Machine-learning estimates, not calculations

* cubic Pd(111)/orthorhombic Ca3VN3(010) interface: surrogate r2SCAN+rVV10 (remark: this method failed a lab check: work of separation) interface separation energy 1.9 J/m²
* cubic V3Si(100)/orthorhombic Ag3Sn(001) interface: surrogate r2SCAN+rVV10 interface separation energy 2.6 J/m²
* Pca21 HfO2(100) on Pna21 ZnSiN2(010): surrogate r2SCAN+rVV10 interface separation energy 3.1 J/m²
* Pm-3n Nb3Te(110) on Pm-3m SmRh(110): surrogate r2SCAN+rVV10 interface separation energy 3.4 J/m²
* cubic NbN(100)/cubic Nb(100) interface: surrogate r2SCAN+rVV10 interface separation energy 2.8 J/m²
* P-3m1 HfSe2(0001) on P63/mmc MoSe2(0001): surrogate r2SCAN+rVV10 interface separation energy 0.3 J/m²
* Fd-3m LaRh2(110) on I-4 Zr3Te(100): surrogate r2SCAN+rVV10 interface separation energy 3.5 J/m²
* hexagonal Ta2AlC(0001)/cubic Ti3AlC(111) interface: surrogate r2SCAN+rVV10 interface separation energy 6.3 J/m²
* trigonal Ti3O(0001)/hexagonal LiNbO2(0001) interface: surrogate r2SCAN+rVV10 (remark: this method failed a lab check: work of separation) interface separation energy 1.1 J/m²
* monoclinic BaBiO3(10-1)/rhombohedral KNdS2(10-14) interface: surrogate r2SCAN+rVV10 interface separation energy 1.1 J/m²
* hexagonal Y5Ge3(10-10)/cubic YRh2(110) interface: surrogate r2SCAN+rVV10 interface separation energy 3.5 J/m²
* P63/mmc Pt2Si3(0001) on Pm-3m SrTiO3(100): surrogate r2SCAN+rVV10 (remark: this method failed a lab check: work of separation) interface separation energy 1.4 J/m²